These calculated values have been blurred a little, so none is exact

## rock salt tantalum carbide, migration of the hydrogen interstitial
approximate r2SCAN results
three-dimensional migration energy: 0.29 eV

## bixbyite yttrium oxide, migration of the calcium interstitial, charge state +2
approximate r2SCAN results
three-dimensional migration energy: 1.26 eV

## ordered crystalline IGZO, migration of the germanium interstitial, charge state +4
approximate r2SCAN results
remark: In r2SCAN a form with the displaced host atom further from the guest, or the host further rearranged, lies up to 0.9 eV below the lowest compact form
migration energy (Em) parallel to [0 1 0]: 1.66 eV

## 3C-silicon carbide, migration of the boron interstitial, charge state +1
approximate r2SCAN results
remark: The lowest form's or the saddle's largest moves, in the smaller cell and then in HSE06, add up to over 0.8 Å, so HSE06's value is less sure
three-dimensional migration energy: 1.42 eV

## hexagonal boron nitride, oxygen–vacancy pair moving on the nitrogen sublattice, charge state +2
approximate HSE06 results
remark: The guest and the vacancy have formal charges of one sign, so they may repel, and be kept together only by the definition; At the highest saddle the closed shell isn't the lowest electronic state
migration barrier in the (0 0 1) plane: 6.17 eV

## orthorhombic yttrium fluoride, migration of the boron interstitial, charge state +3
approximate HSE06 results
migration energy (Em) parallel to [0 1 0]: 1.02 eV

## TiN (Fm-3m), Cr migration by the vacancy mechanism, rock-salt, on Ti's site, paired with a vacancy of Ti
approximate r2SCAN results
remark: The lowest form has the vacancy as far from the guest as the definition allows, so they may repel, and be kept together only by the definition
three-dimensional migration energy: 4.03 eV

## monoclinic hafnium oxide, nitrogen–vacancy pair moving on the oxygen sublattice, charge state +1
approximate r2SCAN results
migration energy (Em) parallel to [1 -1 0]: 2.51 eV

## Ga2O3 (C2/m), F migration by the vacancy mechanism, β-phase, on O's site, paired with a vacancy of O, charge +1
approximate r2SCAN results
migration energy (Em) parallel to [0 1 0]: 3.71 eV

## Si (silicon), migration of the gallium interstitial, charge state +1
approximate r2SCAN results
three-dimensional migration energy: 0.97 eV

## InP (indium phosphide), migration of the antimony interstitial, charge state +3
approximate r2SCAN results
three-dimensional migration energy: 0.42 eV

## zinc blende boron arsenide, migration of the nitrogen interstitial, charge state +1
approximate r2SCAN results
three-dimensional migration energy: 1.86 eV